Output of a DFT surrogate for known or invented materials (not first-principles results).

Li4NBr (P4/mmm) was studied in ML-DFT (r2SCAN), where its formation energy equals -0.9 eV/atom.
Zn(0001) on MgO(001) (rock salt structure) was studied in ML-r²SCAN+rVV10 (remark: this method failed a lab check), where its interface separation energy equals 0.6 J/m^2.
Sc23Te2Se24Br23 (P1) was studied in ML-HSE06+D3, where its predicted band gap equals 2.0 eV.
Within ML-DFT (r2SCAN), ScRe2 on AlGaAs2(110) is found to have an interfacial energy of 0.4 J/m^2.
Within ML-r²SCAN+rVV10, Cd18Te7Se4S7(110) (P-43n) (from the bulk band edges) is found to have an IP of 5.8 eV.
Sb and In on each other's sites in Ag6InSb (P-6m2) (charge: 0) was studied in ML-r²SCAN+rVV10, where its E_f (close antisite pair) equals 0.2 eV.
I4/mmm MoSi2(001) on R3m GeTe(11-20) was studied in ML-r²SCAN+rVV10 (remark: this method failed a lab check), where its work of separation per unit area equals 1.3 J/m^2.
CrWO3 (P-1) was studied in ML-r²SCAN+U, where its electron band mass equals 3 m₀.
Within ML-DFT (r2SCAN), HfIr3 on top of CdSe(10-10) is found to have an interfacial energy of 0.9 J/m^2.
Within ML-r²SCAN+U, with HSE06's ε∞, Cr4Ti5SiO18 (P-1) is found to have a static dielectric constant of 25.
K(110)/Li2O(110) (antifluorite type) was studied in ML-r²SCAN+rVV10 with HSE06 band edges, where its n-type SBH equals 2.6 eV.
Within ML-r²SCAN+rVV10, two-layer CdBiAs2Se6 (bulk space group 148) (remark: this method failed a lab check) is found to have a separation energy per unit area of 0.30 J/m^2.
Within ML-DFT (r2SCAN), the (110) surface of Na2AgSb (F-43m) (from the bulk band edges) is found to have an IP of 3.2 eV.
Within ML-DFT (r2SCAN), ScPt2(116) (I41/amd) is found to have a WF of 4.4 eV.
Within ML-r²SCAN with HSE06 band edges, Br on S's site in MgMo3S4 (P-1) (remark: further charges may be stable) is found to have a charge-state transition level (0/+) referenced to the VBM of 1.7 eV.
Within ML-DFT (r2SCAN), amorphous Co66B18Nb11C5 (remark: a learned potential made the glass) is found to have a ρ of 8.3 g/cm^3.
Within ML-r²SCAN with HSE06 band edges, the S_As defect in KGe3As3 (Pbam) (optimal growth conditions for forming the defect) (remark: further charges may be stable) is found to have a defect formation enthalpy with the Fermi energy at midgap of 1.1 eV.
Within an ML model of a dielectric-dependent hybrid + SOC, Sr0.5Pb0.5Zr0.25Ti0.75O3/KTaO3 on SrTiO3(001) (remark: this method failed a lab check) is found to have an Ev(first layer) - Ev(second layer) of 1.3 eV.
Within ML-hybrid DFT (HSE06), amorphous strontium silicon lanthanum oxide (Sr0.43Si0.34La0.23O1.455) (remark: a learned potential made the glass) is found to have a predicted E_gap (incl. tail states) of 5.1 eV.
Within ML-DFT (r2SCAN), Ru and P on each other's sites in AsP3Ru12 (P6/mmm) (charge: 0) is found to have an E_f (close antisite pair) of 1.4 eV.
Within ML-r²SCAN+rVV10 with HSE06 band edges, Sb2Te2Se(0001) covered by cubic CdS(110) is found to have an Ev(film) - Ev(substrate) of -1.4 eV.
Within ML-r²SCAN with HSE06 band edges, V3B2 on top of GaAs(110) (remark: this method failed a lab check) is found to have an n-type SBH of 0.5 eV.
an amorphous Si0.8Hf0.2O1.45N0.36 gate dielectric on GaN was studied in ML-r²SCAN with hybrid band edges (remark: a learned potential made the glass; this method failed a lab check), where its conduction-edge offset (insulator relative to the semiconductor) equals 3.1 eV.
monolayer SnS2 on Al(111) was studied in ML-r²SCAN+rVV10, where its work of separation without relaxation equals 6.7 J/m^2.